Estimated by a model fitted to DFT

SrCN$_{2}$ (01$\bar{1}$2) (R$\bar{3}$m) grown on MoO$_{3}$ (100) (Pnma) by ML-r2SCAN+rVV10 -> interface separation energy 0.53 J m⁻²
PbS (100) (Fm$\bar{3}$m) grown on OsP$_{2}$ (101) (Pnnm) by ML-r2SCAN+rVV10 -> interface separation energy 1.32 J m⁻²
ThP (100) (Fm$\bar{3}$m) grown on Zn (0001) (P6$_{3}$/mmc) by ML-r2SCAN+rVV10 -> interface separation energy 1.37 J m⁻²
PtCoO$_{2}$ (0001) (R$\bar{3}$m) grown on K$_{2}$S$_{3}$ (100) (Cmc2$_{1}$) by ML-r2SCAN+rVV10 (remark: this method failed a lab check: work of separation) -> interface separation energy 2.24 J m⁻²